Estimates for ideal, clean interfaces

| compound | method | remark | W_sep [J/m2] |
|---|---|---|---|
| bcc W(110)/CoGe(001) | ML-r²SCAN+rVV10 | - | 4.53 |
| ZrB12(111)/Mg4Nb2O9(0001) | ML-r²SCAN+rVV10 | this method failed a lab check: work of separation | 1.14 |
| P63/mmc AgCoO2(10-10) on P-4m2 AlInP2(100) [zincblende (110)] | ML-r²SCAN+rVV10 | - | 1.37 |
| CoPt(100)/BaNb7O9(001) | ML-r²SCAN+rVV10 | - | 1.84 |